Estimates for ideal, clean interfaces

| Crystal | Method | Remark | Work of separation [J/m²] |
|---|---|---|---|
| Fm-3m ZrC(100) on Pna21 ZnGeN2(010) | ML-predicted r2SCAN+rVV10 | this method failed a lab check: work of separation | 1.81 |
| tetragonal ZnF2(100) with a cubic RuTe2(110) overlayer | ML-predicted r2SCAN+rVV10 | - | 0.56 |
| cubic NaBr(100) with a cubic Pd(100) overlayer | ML-predicted r2SCAN+rVV10 | this method failed a lab check: work of separation | 0.71 |
| CuPd(110) on a B-terminated NbB2(0001) (aluminium diboride type) substrate | ML-predicted r2SCAN+rVV10 | this method has passed no lab check, and failed one on pairs that react | 3.68 |
| hexagonal Na3P(0001) with a cubic Ni3Ge(111) overlayer | ML-predicted r2SCAN+rVV10 | this method failed a lab check: work of separation | 0.92 |
| hexagonal Ti3Al(0001) with a cubic Ni(111) overlayer | ML-predicted r2SCAN+rVV10 | - | 4.99 |
| Pt3Sn(111) on TaN-ended TaN(11−21) (ε-TaN structure) | ML-predicted r2SCAN+rVV10 | this method has passed no lab check, and failed one on pairs that react | 2.97 |
| orthorhombic SrSnO3(010) with a tetragonal ZnGa2Te4(100) overlayer | ML-predicted r2SCAN+rVV10 | - | 0.43 |
| P4/nmm BiOF(001) on Cmcm Gd3NbO7(010) | ML-predicted r2SCAN+rVV10 | - | 1.18 |
| R-3m KNdTe2(10-14) on F-43m BP(110) | ML-predicted r2SCAN+rVV10 | - | 0.78 |
| Ce(001) on a TiSi(001) (FeB type) substrate | ML-predicted r2SCAN+rVV10 | this method has passed no lab check, and failed one on pairs that react | 2.71 |
| cubic K2PdCl6(100) with a monoclinic Pt5Se4(001) overlayer | ML-predicted r2SCAN+rVV10 | this method failed a lab check: work of separation | 0.33 |